Surrogate-model predictions for real and hypothetical materials.

| Compound | Space group | Functional | Optical absorption edge at 10 μm⁻¹ (direct transitions only) [eV] |
|---|---|---|---|
| C15H13ClAg4O2 | P-1 | ML-r²SCAN+rVV10 shifted to the HSE06 gap | 3.9 |
| Cl6LaY | C2 | ML-r²SCAN+rVV10 shifted to the HSE06 gap | 6.4 |
| Cl5H10InS10Si2 | Ibam | ML-r²SCAN+rVV10 shifted to the HSE06 gap | 4.8 |
| O6Pb2TiZr | I4mm | ML-r²SCAN shifted to the HSE06 gap | 4.5 |